ML-r2SCAN with spin–orbit coupling predicts that Rb2SnI2Cl2 [I4/mmm] has a conduction-band spin-splitting coefficient α of 0.0000 eV Å.

ML-r2SCAN with spin–orbit coupling gives K2H4TeO6 [C2/c] a conduction-band spin-splitting coefficient α of 0.0000 eV Å.

ML-r2SCAN with spin–orbit coupling gives InLaBaO4 [P21/c] a conduction-band spin-splitting coefficient α of 0.0000 eV Å.

ML-r2SCAN with spin–orbit coupling gives Zn4ZrHfO8 [C2/m] a conduction-band spin-splitting coefficient α of 0.0000 eV Å.

ML-r2SCAN with spin–orbit coupling predicts that AlIn2As3 [I-4m2] has a conduction-band spin-splitting coefficient α of 0.0787 eV Å.

ML-r2SCAN with spin–orbit coupling predicts that AlNa2RbO3 [Cmcm] has a conduction-band spin-splitting coefficient α of 0.0000 eV Å.

ML-r2SCAN with spin–orbit coupling predicts that AgCs5I4 [R3] has a conduction-band spin-splitting coefficient α of 0.0791 eV Å.

ML-r2SCAN with spin–orbit coupling predicts that Na3AgZr2S6 [C2/m] has a conduction-band spin-splitting coefficient α of 0.0000 eV Å.